Throughout this document, values are a machine-learned model's estimates of what the named functional would produce, not calculations or measurements. Some random noise has been added.

In the estimated r2SCAN description of the Li interstitial at the NiSi (MnP type)/SiGe(110) interface (remark: an idealized interface), the dopant segregation energy is -0.7 eV.
For the B interstitial located at the Si(111)/Hf₃Si₂ boundary (remark: an idealized interface), estimated r2SCAN gives the dopant segregation energy (positive if the dopant prefers the semiconductor interior to every interface site) as -3.47 eV.
For an interstitial Ta atom where Na meets Si(001) (remark: an idealized interface), the estimated r2SCAN interfacial segregation energy (energy at the preferred interface site, taking the semiconductor interior as zero) is -1.5 eV.
With the estimated r2SCAN functional, the segregation energy (dopant energy at the best interface site minus that inside the semiconductor) for an extra W atom between lattice sites located at the Ge(001)/Y₂Au (relaxed from COD 2018284) boundary (remark: an idealized interface) works out to about -2.24 eV.
The estimated r2SCAN interface segregation energy (referenced to the dopant inside the semiconductor, negative if the best interface site attracts it) for Nb at an interstitial site at the boundary between Si(001) and a film of PtIn₂ (remark: an idealized interface) is about -1.86 eV.
For reference, the estimated r2SCAN dopant segregation energy (best interface site relative to the semiconductor interior, negative if the interface is preferred) for one Au atom in an interstitial position at the Cr/SiGe(001) interface (remark: an idealized interface) is -2.4 eV.
The dopant segregation energy (positive if the dopant prefers the semiconductor interior to every interface site) for an interface between Al (fcc) and SiGe(110) containing the Be-on-Si substitution (remark: an idealized interface), according to estimated r2SCAN, is -0.5 eV.
This section concerns substitutional Te at the interface of Si(001) with an overlayer of YSe (remark: an idealized interface), whose dopant segregation energy in estimated r2SCAN is -1.75 eV.
The estimated r2SCAN dopant segregation energy (best interface site relative to the semiconductor interior, negative if the interface is preferred) for the B-on-Si substitution located at the Si(001)/Ca boundary (remark: an idealized interface) is -0.8 eV.
For substitutional N at the plane of contact between La₃Se₄ and Ge(001) (remark: an idealized interface), estimated r2SCAN gives the bulk-to-interface segregation energy as -2.9 eV.
In this work, the segregation energy (dopant energy at the best interface site minus that inside the semiconductor) for the YB₂/Si(001) interface with an interstitial Co atom (remark: an idealized interface) at the estimated r2SCAN level is -2.2 eV.
When interstitial C placed at the NiAs (NiAs type)-on-SiGe(001) interface (remark: an idealized interface) is treated with estimated r2SCAN, the segregation energy (dopant energy at the best interface site minus that inside the semiconductor) is -1.7 eV.
We consider substitutional P at the Si(001) face beneath a layer of PtZn (remark: an idealized interface), for which the estimated r2SCAN minimum segregation energy (interface minus semiconductor interior, at the most favourable site) is -1.3 eV.
For the segregation energy (best interface site versus semiconductor bulk, negative values favour pile-up) for the RhGa (relaxed from COD 1540930)/Si(001) interface with the Mo_i defect (remark: an idealized interface), the estimated r2SCAN value is about -2.5 eV.
Q: What is the estimated r2SCAN minimum segregation energy (interface minus semiconductor interior, at the most favourable site) for the Te_Si substitutional defect at the plane of contact between PdGe and Si(001) (remark: an idealized interface)? A: about -1.7 eV.
Next is the H interstitial at the plane of contact between Pt₂Sn₃ (relaxed from COD 1522860) and Si(001) (remark: an idealized interface), where estimated r2SCAN puts the interfacial segregation energy at -0.7 eV.
Estimated r2SCAN predicts the segregation energy (best interface site versus semiconductor bulk, negative values favour pile-up) for B on a host lattice site at an interface site in the ScGe/Si(110) stack (remark: an idealized interface) to be -1.35 eV.
The estimated r2SCAN value of the segregation energy (negative when the best interface site is more stable than a site inside the semiconductor) for interstitial Na in the interfacial region of VCoSi/Si(111) (remark: an idealized interface) is -1.3 eV.
